Surrogate-model predictions

compound & space group & system & theory & E_bind for Lu_Hf[−] + V_Hf[−] → (Lu_Hf–V_Hf)[2−] (positive means attraction) [eV] \\
\hline
o-HfO2 & Pca21, No. 29 & vacancy-Lu pair (V_Hf–Lu_Hf) & ML-predicted HSE06 & 0.06 \\